Machine-learning estimates, not calculations

| compound | case | functional | reaction energy gain for Cd_Zr(-2) + Sn_Zr(0) → Cd_Zr–Sn_Zr(-2) [eV] |
|---|---|---|---|
| monoclinic ZrO2 | nearest-neighbor pair of tin at a zirconium site and a cadmium atom occupying a zirconium site | surrogate HSE06 | 0.15 |